Values estimated by a neural network for real and hypothetical materials

ML-r²SCAN run on cobalt in platinum at 400 K finished: grain-boundary segregation free energy ΔG_seg = 0.04 eV
ML-r²SCAN run on HfO2/TaZn interface (remark: a learned potential made the glass) finished: rigid work of separation = 1.49 J/m2
ML-r2SCAN and r2SCAN+rVV10 run on Sr2GeP2 [P2_1/c] finished: optical permittivity ε_opt = 9.0
ML-r²SCAN run on BaCoO3 [C2/m], at 300 K finished: lattice thermal conductivity κ_pure of isotopically pure material = 4.5 W/m-K
ML-r²SCAN run on ZrO2/Sc3Hf interface (remark: a learned potential made the glass; this method failed a lab check) finished: effective work function (EWF) = 3.60 eV
ML-r²SCAN run on SnSrCu2Te2F2 [P4mm] (remark: without LO-TO splitting) finished: top zone-centre optical mode = 259 cm-1
ML-r2SCAN+rVV10 with HSE06 band edges run on F-43m InAs (110)/Pca2_1 ZrO2 (110) interface finished: E_v(InAs) - E_v(ZrO2) = 3.07 eV
ML-r2SCAN+rVV10 with HSE06 band edges run on Fm-3m Ca(111) on P41212 SiO2(001) (remark: this method failed a lab check) finished: n-SBH = 1.70 eV
ML-r²SCAN run on cuspidine (Ca4Si2O7F2) finished: estimated band gap = 5.42 eV
ML-r2SCAN+rVV10 run on rhenium diboride-type ReB2 (11−20) with an AgMg (110) overlayer (remark: this method failed a lab check) finished: work of separation W_sep = 3.07 J/m2
ML-r²SCAN run on LaSc(BO3)2 [P2_1] finished: estimated band gap = 4.97 eV
ML-r2SCAN with hybrid band edges run on Nb0.9Dy0.1O1.75N0.44 on GaN (remark: a learned potential made the glass; this method failed a lab check; 4f levels left out) finished: conduction band offset (CBO, Nb0.9Dy0.1O1.75N0.44 minus GaN) = 0.39 eV
ML-r²SCAN run on Sr3Mn on amorphous ZrO2 (remark: a learned potential made the glass) finished: rigid work of separation = 3.11 J/m2
ML-r²SCAN run on Si0.75P0.25O0.912N0.809 glass (remark: a learned potential made the glass) finished: static relative permittivity = 6.02
ML-r2SCAN+rVV10 run on monolayer PtTe2 on Y(10-10) finished: unrelaxed W_sep = 2.87 J/m2
ML-r²SCAN run on Ca2Ag7Ge2Au2N2 [P2_13] finished: compression modulus = 91 GPa